Surrogate-model predictions

crystal & functional & remark & ideal work of separation [J m-2] \\
\hline
Pnnm CuSe$_2$(101) on top of P$\bar{3}$m1 Ag$_2$F(01$\bar{1}$1) & estimated r2SCAN+rVV10 & - & 0.9 \\
P6$_2$22 TaGe$_2$(0001) on top of R$\bar{3}$m Bi$_2$Se$_3$(0001) & estimated r2SCAN+rVV10 & this method failed a lab check: work of separation & 0.9 \\